Surrogate-model predictions for materials that may not exist.

## film of Ir₃In on a-Al₂O₃
ML-DFT (r2SCAN) results
remark: a learned potential made the glass; this method failed a lab check
effective work function (EWF): 4.41 eV